Values estimated by a neural network for materials that may not exist (not calculations)

orthorhombic LaPO$_4$ (lanthanum phosphate) [Pnma, no. 62] by ML-r2SCAN shifted to the HSE06 gap => n at 589 nm 1.76
KICl2 [R-3m] by ML-r2SCAN+rVV10 shifted to the HSE06 gap => n at 589 nm 1.95
orthorhombic HITe [Ama2, no. 40] by ML-r2SCAN shifted to the HSE06 gap with spin–orbit coupling => n at 589 nm 3.40
AuC7N8F56 [Cm] by ML-r2SCAN+rVV10 shifted to the HSE06 gap => n at 589 nm 1.50
monoclinic CaNi$_2$O$_4$ [P2/c, no. 13] by ML-r2SCAN+U shifted to the HSE06 gap => n at 589 nm 2.59
orthorhombic FH$_6$NSi$_6$ [Pca2$_1$, no. 29] by ML-r2SCAN+rVV10 shifted to the HSE06 gap => n at 589 nm 2.26
RbTlCdCl6 [P312] by ML-r2SCAN+rVV10 shifted to the HSE06 gap => n at 589 nm 1.79
tetragonal KClO$_2$ (potassium chlorite) [P4$_2$/ncm, no. 138] by ML-r2SCAN+rVV10 shifted to the HSE06 gap => n at 589 nm 1.64
orthorhombic O$_{30}$Pa$_2$Pt$_5$Sc$_5$Ta$_3$ [Cmcm, no. 63] by ML-r2SCAN shifted to the HSE06 gap => n at 589 nm 2.39
orthorhombic GeRhSe$_3$ [Pnma, no. 62] by ML-r2SCAN shifted to the HSE06 gap => n at 589 nm 4.03
monoclinic BiLaO$_2$S [P2$_1$/m, no. 11] by ML-r2SCAN shifted to the HSE06 gap with spin–orbit coupling => n at 589 nm 2.59
cubic CrH$_6$NaSr [F-43m, no. 216] by ML-r2SCAN shifted to the HSE06 gap => n at 589 nm 1.83
orthorhombic Al$_2$(SeO$_4$)$_3$ (aluminum selenate) [Fddd, no. 70] by ML-r2SCAN shifted to the HSE06 gap => n at 589 nm 1.71
rhombohedral FH$_{14}$NO$_4$Si$_{15}$ [R-3m, no. 166] by ML-r2SCAN+rVV10 shifted to the HSE06 gap => n at 589 nm 2.13
Sb5Se2S3N5 [P3m1] by ML-r2SCAN+rVV10 shifted to the HSE06 gap => n at 589 nm 3.79
monoclinic Br$_9$CdCu$_7$KO$_8$Se$_2$ [C2/m, no. 12] by ML-r2SCAN shifted to the HSE06 gap => n at 589 nm 2.22